Estimated by a model fitted to DFT

Within ML-predicted r2SCAN+rVV10, tetragonal TiAl(001)/rhombohedral HgIn(01$\bar{1}$2) is found to have an interfacial work of separation of 3 J m⁻². Within ML-predicted r2SCAN+rVV10, orthorhombic AlGaN$_2$(110) [wurtzite (10-10)]/rhombohedral KErTe$_2$(10$\bar{1}$4) is found to have an interfacial work of separation of 1 J m⁻². Within ML-predicted r2SCAN+rVV10, tetragonal TiAl(001)/cubic Y$_2$C$_3$(100) is found to have an interfacial work of separation of 3.7 J m⁻². Within ML-predicted r2SCAN+rVV10, R-3m NaScO2(10-14) on Pnma Ca3SiO(100) is found to have an interfacial work of separation of 0.7 J m⁻². cubic FeNi$_3$(110)/orthorhombic MoGe$_2$(101) was studied in ML-predicted r2SCAN+rVV10, where its interfacial work of separation equals 3.9 J m⁻². tetragonal Tb$_2$O$_2$Te(103)/cubic PbF$_2$(110) was studied in ML-predicted r2SCAN+rVV10, where its interfacial work of separation equals 1 J m⁻². W(110) [Pm$\bar{3}$n]/cubic MgCu$_2$(100) was studied in ML-predicted r2SCAN+rVV10, where its interfacial work of separation equals 3.8 J m⁻². Within ML-predicted r2SCAN+rVV10, cubic MgCu$_2$(111)/tetragonal ZrSiSe(001) is found to have an interfacial work of separation of 1.1 J m⁻². Within ML-predicted r2SCAN+rVV10, hexagonal NbSi$_2$(10$\bar{1}$0)/tetragonal Ni$_2$B(101) is found to have an interfacial work of separation of 4.7 J m⁻². Within ML-predicted r2SCAN+rVV10, Pd(001)/HfO$_2$(001) (tetragonal zirconia type) (remark: this method failed a lab check: a work of adhesion's change between two substrates) is found to have an interfacial work of separation of 1.3 J m⁻². trigonal MgAl$_2$C$_2$(10$\bar{1}$1)/tetragonal CaMoO$_4$(101) was studied in ML-predicted r2SCAN+rVV10, where its interfacial work of separation equals 1.3 J m⁻². orthorhombic SrSn(001)/orthorhombic HfGe$_2$(021) was studied in ML-predicted r2SCAN+rVV10, where its interfacial work of separation equals 1.2 J m⁻². Within ML-predicted r2SCAN+rVV10, cubic Ge(110)/tetragonal InGaP$_2$(112) [zincblende (110)] is found to have an interfacial work of separation of 2.1 J m⁻². Al(111)/ilmenite-type MgTiO$_3$(10$\bar{1}$4) was studied in ML-predicted r2SCAN+rVV10 (remark: this method failed a lab check: a work of adhesion's change between two substrates), where its interfacial work of separation equals 0.9 J m⁻². cubic ZrMo$_2$(110)/monoclinic Cu$_2$SnS$_3$(010) was studied in ML-predicted r2SCAN+rVV10 (remark: this method failed a lab check: work of separation), where its interfacial work of separation equals 3.6 J m⁻². orthorhombic FeB(110)/cubic BeTe(100) was studied in ML-predicted r2SCAN+rVV10 (remark: this method failed a lab check: work of separation), where its interfacial work of separation equals 1.4 J m⁻².